Surrogate-model predictions

baddeleyite-type HfO₂, (Va_{O}–Hfᵢ) defect complex by surrogate HSE → binding energy of the complex for (Va_{O}-Hfᵢ)⁺⁶ from Va_{O}⁺² + Hfᵢ⁺⁴ (positive means attraction) -1.52 eV
wurtzite GaN [P63mc], interstitial Li next to interstitial N by surrogate HSE → binding energy of the complex for (Liᵢ-Nᵢ)⁰ from Liᵢ⁺¹ + Nᵢ⁻¹ (positive means attraction) 1.4 eV
wurtzite ZnO [P63mc], F on O's site next to interstitial C by ML-predicted HSE (remark: shallow levels aren't counted) → (+1/+2) double donor level above the valence band 1.04 eV
sinoite (Si₂N₂O), (Ge_{Si}–Fᵢ) defect complex by surrogate HSE → binding energy of the complex for (Ge_{Si}-Fᵢ)⁺¹ from Ge_{Si}⁰ + Fᵢ⁺¹ (positive means attraction) 0.17 eV
4H-SiC, (Be_{C}–Feᵢ) defect complex by ML-HSE → binding energy of the complex for (Be_{C}-Feᵢ)⁺¹ from Be_{C}⁰ + Feᵢ⁺¹ (positive means attraction) 2.43 eV
α-quartz SiO₂ [P3₂21], (Nᵢ–Oᵢ) defect complex by ML-estimated HSE → binding energy of the complex for E_F at the CBM (positive means attraction) -1.15 eV
rock-salt MgO, (Ag_{Mg}–Cd_{Mg}) defect complex by ML-estimated HSE (remark: shallow levels aren't counted) → (0/+1) donor level above the valence band 1.01 eV
rhombohedral YOF, diffusion of interstitial vanadium, 5+ charge state by ML-predicted r²SCAN → migration barrier 2.13 eV
cubic GaSb, (La_{Ga}–W_{Ga}) defect complex by ML-HSE (remark: shallow levels aren't counted) → acceptor ionization energy (-1/0) 0.71 eV
wurtzite AlN [P63mc], As on N's site next to Li on Al's site by ML-estimated HSE (remark: shallow levels aren't counted) → (+3/+4) transition level above the valence band 0.69 eV
diamond-cubic Ge, diffusion of interstitial Sb, neutral charge state by ML-estimated r²SCAN → migration barrier 0.76 eV
cubic ZnS, (Va_{S}–Cuᵢ) defect complex by estimated HSE (remark: shallow levels aren't counted) → (0/+1) donor level above the valence band 2.61 eV